1. Pm-3m TmIn3(110) on R-3m B6P(10-11): ML-r2SCAN+rVV10 with HSE06 band edges (remark: this method failed a lab check; 4f levels left out) electron barrier 1.44 eV
2. Fm-3m Pt(111) on Pnma CsPbBr3(010): ML-r2SCAN+rVV10 with HSE06 band edges (remark: this method failed a lab check) electron barrier 1.26 eV
3. Pmmn CuTe(001) on P-3m1 Li2CeN2(0001): ML-r2SCAN+rVV10 with HSE06 band edges (remark: this method failed a lab check) electron barrier 2.23 eV
4. VTc(100) deposited on AgI(110): ML-r2SCAN+rVV10 with HSE06 band edges (remark: this method failed a lab check) electron barrier 0.61 eV
5. YRh2(110) deposited on AlGaN2(010) [wurtzite (10-10)]: ML-r2SCAN+rVV10 with HSE06 band edges (remark: this method failed a lab check) electron barrier 2.15 eV
6. TmAu(111) deposited on ZrS2(0001): ML-r2SCAN+rVV10 with HSE06 band edges (remark: this method failed a lab check; 4f levels left out) electron barrier 0.21 eV
7. SrMg(110) deposited on hexagonal ZnS(10-10) [4H polytype]: ML-r2SCAN+rVV10 with HSE06 band edges (remark: this method failed a lab check) electron barrier 0.96 eV
8. Mo3B2(100) deposited on CaPtF6(01-12), lattice match 2: ML-r2SCAN+rVV10 with HSE06 band edges (remark: this method failed a lab check) electron barrier 1.27 eV
9. Ni3Sn4(001) deposited on CrSi2(10-10): ML-r2SCAN+rVV10 with HSE06 band edges (remark: this method failed a lab check) electron barrier 1.09 eV
10. Ni3Sn4(100) deposited on RbO(011): ML-r2SCAN+rVV10 with HSE06 band edges (remark: this method failed a lab check) electron barrier 2.21 eV
11. Nb(110) deposited on SrMg2Sb2(10-11): ML-r2SCAN+rVV10 with HSE06 band edges (remark: this method failed a lab check) electron barrier 0.22 eV
12. TaP(001) deposited on Ag2GeS3(100): ML-r2SCAN+rVV10 with HSE06 band edges (remark: this method failed a lab check) electron barrier 0.64 eV